A fitted model's guesses.

ML-r2SCAN+rVV10 run on C16H14N2O10 [P-1, #2] finished: electron effective mass m* = 5.9 mₑ
ML-r2SCAN+rVV10 run on C12H12CaO6 [C222_1, #20] finished: electron effective mass m* = 5.3 mₑ
ML-r2SCAN run on Na4O5Pu [I4/m, #87] finished: electron effective mass m* = 14.5 mₑ
ML-r2SCAN+U run on AgSbVF6 [P-31c] finished: electron effective mass m* = 0.74 mₑ
ML-r2SCAN+rVV10 run on ordered Mg0.25Hg0.75Se [C2, #5] finished: electron effective mass m* = 0.105 mₑ
ML-r2SCAN run on K2LaO15Ta5 [P6_3mc, #186] finished: electron effective mass m* = 1.93 mₑ
ML-r2SCAN+rVV10 run on C7H14Br2N6OU2 [P-1] finished: electron effective mass m* = 31 mₑ
ML-r2SCAN run on H12Ir2Mg3 [Cm, #8] finished: electron effective mass m* = 0.81 mₑ
ML-r2SCAN run on Cs3N5O5Pt3Ru2Tl2 [P-1, #2] finished: electron effective mass m* = 1.85 mₑ
ML-r2SCAN run on CdCs3H14K2RbSr3 [I4/mcm, #140] finished: electron effective mass m* = 0.68 mₑ
ML-r2SCAN+U run on ordered Mg0.5Zn0.5Al2O4 [C2/m, #12] finished: electron effective mass m* = 0.39 mₑ
ML-r2SCAN+rVV10 run on Cs5Rb7Se6 [Pm, #6] finished: electron effective mass m* = 0.32 mₑ
ML-r2SCAN+U run on O18PdSr3Ti6V2 [Cc, #9] finished: electron effective mass m* = 6.9 mₑ
ML-r2SCAN+rVV10 run on AlCuMgTe3 [P222_1, #17] finished: electron effective mass m* = 0.31 mₑ
ML-r2SCAN+rVV10 run on AlBiLi2Se4 [Pmn2_1, #31] finished: electron effective mass m* = 0.56 mₑ
ML-r2SCAN+rVV10 run on ordered TlTe0.5S1.5 [P2_1/c, #14] finished: electron effective mass m* = 0.61 mₑ